compound	method	valence band offset (BiVO₄ relative to SrS) [eV]
monoclinic bismuth vanadate (010)/cubic strontium sulfide (100) interface	ML-r2SCAN+rVV10 with HSE06 band edges	-1.4